# Estimates from a network trained on simulations for real and hypothetical materials

With ML-DFT (r2SCAN), we obtain for the (011) facet of Be1 Cs1 Se3 Tb1 in No. 63 (from the bulk band edges) (remark: 4f levels left out) an ionisation energy of 5.17 eV.
Calculations on F on O's site in Ba3SrZn2W2O12 in R3m with ML-r²SCAN with HSE06 band edges (remark: further charges may be stable) yield a (+/0) donor level above the valence band of 3.81 eV.
With ML-hybrid DFT (HSE06), we obtain for Ca2WN3 in P-1 an electronic dielectric constant of 5.57.
With ML-r²SCAN+rVV10, we obtain for the (01-12) facet of B1 Sb1 Sn1 in No. 156 a surface formation energy of 0.77 J/m².